Learned estimates of DFT results for materials that may not exist (not simulated directly):

Calculations on SnAgSi2P4 [I-42m, #121] with ML-QSGW yield an estimated energy gap of 0.19 eV.
Calculations on Al7As3Se6 [F222, #22] with ML-HSE06 yield an estimated energy gap of 2.20 eV.
With ML-HSE06, we obtain for Cu4H3RbN2O2S [P2/c, #13] an estimated energy gap of 2.58 eV.
Calculations on K3H3P2O8 [Cm, #8] with ML-HSE06 yield an estimated energy gap of 6.98 eV.